Properties predicted by machine learning for possibly hypothetical materials (not simulated directly):

[ML-DFT (r2SCAN)] Al8 Mn4 Sr1 [I4/mmm, No. 139] (remark: probably metallic, and in good metals electrons carry most of the heat): minimum lattice thermal conductivity = 1.3 W/(m K)
[ML-DFT (r2SCAN)] O14 P3 Sb3 [I4_1/a, No. 88]: minimum lattice thermal conductivity = 1.2 W/(m K)
[ML-DFT (r2SCAN)] Mo1 Ti1 [Pm-3m, No. 221] (remark: probably metallic, and in good metals electrons carry most of the heat): minimum lattice thermal conductivity = 0.81 W/(m K)
[ML-DFT (r2SCAN)] NiAuBi3 [C2/m] (remark: probably metallic, and in good metals electrons carry most of the heat): minimum lattice thermal conductivity = 0.34 W/(m K)
[ML-DFT (r2SCAN)] Nd2 Pd5 W1 [I4/mmm, No. 139] (remark: probably metallic, and in good metals electrons carry most of the heat): minimum lattice thermal conductivity = 0.66 W/(m K)
[ML-DFT (r2SCAN)] Ga2 Ir2 Pt1 Zn1 Zr3 [Amm2, No. 38] (remark: probably metallic, and in good metals electrons carry most of the heat): minimum lattice thermal conductivity = 0.77 W/(m K)
[ML-DFT (r2SCAN)] Al2 Co3 Ga1 [P4/mmm, No. 123] (remark: probably metallic, and in good metals electrons carry most of the heat): minimum lattice thermal conductivity = 1.7 W/(m K)
[ML-DFT (r2SCAN)] B4 Ca1 Ir4 [P4_2/n, No. 86] (remark: probably metallic, and in good metals electrons carry most of the heat): minimum lattice thermal conductivity = 1.0 W/(m K)
[ML-r²SCAN+rVV10] Ge1 In1 Sb3 Zn1 [Imm2, No. 44] (remark: probably metallic, and in good metals electrons carry most of the heat): minimum lattice thermal conductivity = 0.46 W/(m K)
[ML-r²SCAN+rVV10] Sr3 Te1 Tl1 [Pm-3m, No. 221] (remark: probably metallic, and in good metals electrons carry most of the heat): minimum lattice thermal conductivity = 0.32 W/(m K)
[ML-DFT (r2SCAN)] Al2 Ga3 Sc1 [P-3c1, No. 165] (remark: probably metallic, and in good metals electrons carry most of the heat): minimum lattice thermal conductivity = 0.9 W/(m K)
[ML-DFT (r2SCAN)] Ca3CuNiAu [C2/m] (remark: probably metallic, and in good metals electrons carry most of the heat): minimum lattice thermal conductivity = 0.52 W/(m K)